Output of a DFT surrogate for materials that may not exist:

- Sc₄Si₃S₁₂ (space group R3c), at 300 K: ML-r2SCAN lattice thermal conductivity κl in the absence of isotopic disorder 1.4 W/m-K
- ZnSrOS (space group Cmc2₁), at 300 K: ML-r2SCAN lattice thermal conductivity κl in the absence of isotopic disorder 5 W/m-K
- YSF (space group R-3m), at 300 K: ML-r2SCAN lattice thermal conductivity κl in the absence of isotopic disorder 5 W/m-K
- PdK₂C₂ (space group I-43m), at 300 K: ML-r2SCAN lattice thermal conductivity κl in the absence of isotopic disorder 6 W/m-K
- SrSeO4 (space group P4/mmm), at 300 K: ML-r2SCAN lattice thermal conductivity κl in the absence of isotopic disorder 4 W/m-K
- Y₁₅FeO₃₂ (space group Cm), at 300 K: ML-r2SCAN lattice thermal conductivity κl in the absence of isotopic disorder 7 W/m-K
- Al9Si3O16 (space group Cm), at 300 K: ML-r2SCAN lattice thermal conductivity κl in the absence of isotopic disorder 15 W/m-K
- Li3Ca4Ta2Ag3O12 (space group Cc), at 300 K: ML-r2SCAN lattice thermal conductivity κl in the absence of isotopic disorder 1.9 W/m-K
- K7NaLi4Sb4 (space group C2/c), temperature: 300: ML-r2SCAN+rVV10 r2SCAN-BTE orientationally averaged lattice thermal conductivity at room temperature in the isotopically pure limit 0.7 W/m-K
- SrCoCr₂O₈ (space group R-3), at 300 K: ML-r2SCAN+U lattice thermal conductivity κl in the absence of isotopic disorder 1.8 W/m-K
- Mo₃CdCuNa₃O₁₂ (space group Ia-3), at 300 K: ML-r2SCAN lattice thermal conductivity κl in the absence of isotopic disorder 0.9 W/m-K
- AcPr3Ga4O12 (space group P3m1): ML-r2SCAN r2SCAN-BTE orientationally averaged lattice thermal conductivity at room temperature in the isotopically pure limit 4 W/m-K
- Be₂GeSiN₄ (space group P-1), at 300 K: ML-r2SCAN lattice thermal conductivity κl in the absence of isotopic disorder 84 W/m-K
- In₂Ba₃N₄ (space group Pnna): ML-r2SCAN r2SCAN-BTE orientationally averaged lattice thermal conductivity at room temperature in the isotopically pure limit 1.3 W/m-K
- Zn₆VAs₃O₁₆ (space group C2/m), at 300 K: ML-r2SCAN lattice thermal conductivity κl in the absence of isotopic disorder 2.8 W/m-K
- ZnCu₂SiTe₃S (space group Cm), temperature: 300: ML-r2SCAN r2SCAN-BTE orientationally averaged lattice thermal conductivity at room temperature in the isotopically pure limit 6 W/m-K
- Ag₉GaAl₆Ge₃S₂₁ (space group C2/m): ML-r2SCAN r2SCAN-BTE orientationally averaged lattice thermal conductivity at room temperature in the isotopically pure limit 0.6 W/m-K
- Si3S7 (space group P1), at 300 K: ML-r2SCAN+rVV10 lattice thermal conductivity κl in the absence of isotopic disorder 5 W/m-K
- IrHfSrO₅ (space group P-1), temperature: 300: ML-r2SCAN r2SCAN-BTE orientationally averaged lattice thermal conductivity at room temperature in the isotopically pure limit 5 W/m-K
- Hg₂CdCs₆O₆ (space group Amm2), at 300 K: ML-r2SCAN+rVV10 lattice thermal conductivity κl in the absence of isotopic disorder 0.7 W/m-K
- VCu₂KS₄ (space group Ama2): ML-r2SCAN+rVV10 r2SCAN-BTE orientationally averaged lattice thermal conductivity at room temperature in the isotopically pure limit 0.7 W/m-K
- LuRuSbO6 (space group P42nm), at 300 K: ML-r2SCAN lattice thermal conductivity κl in the absence of isotopic disorder 15 W/m-K
- Ag₂La₂Ge₄S₉O₃ (space group C2/m): ML-r2SCAN+rVV10 r2SCAN-BTE orientationally averaged lattice thermal conductivity at room temperature in the isotopically pure limit 0.8 W/m-K
- Sr₂Fr₃PAt₄ (space group R-3m): ML-r2SCAN+rVV10 r2SCAN-BTE orientationally averaged lattice thermal conductivity at room temperature in the isotopically pure limit 0.5 W/m-K
- LuLiO₂ (space group I4₁/amd), at 300 K: ML-r2SCAN lattice thermal conductivity κl in the absence of isotopic disorder 4 W/m-K
- WBaO₃F₂ (space group P2₁/c), at 300 K: ML-r2SCAN lattice thermal conductivity κl in the absence of isotopic disorder 1.2 W/m-K
- Ta₆Cd₃HgAg₂Sr₄O₂₄ (space group C2/c): ML-r2SCAN r2SCAN-BTE orientationally averaged lattice thermal conductivity at room temperature in the isotopically pure limit 1.5 W/m-K
- CrScGa₂O₆ (space group R3), at 300 K: ML-r2SCAN+U lattice thermal conductivity κl in the absence of isotopic disorder 11 W/m-K
- WAlInO₆ (space group P-31c), at 300 K: ML-r2SCAN lattice thermal conductivity κl in the absence of isotopic disorder 9 W/m-K
- Fe₅Sr₄O₈F₆ (space group P4/nmm), at 300 K: ML-r2SCAN+U lattice thermal conductivity κl in the absence of isotopic disorder 2.4 W/m-K
- Zn₂SrRbAs₂S₆ (space group P-1), temperature: 300: ML-r2SCAN r2SCAN-BTE orientationally averaged lattice thermal conductivity at room temperature in the isotopically pure limit 0.8 W/m-K
- Ga₂SeS₂ (space group I4₁md), at 300 K: ML-r2SCAN lattice thermal conductivity κl in the absence of isotopic disorder 5 W/m-K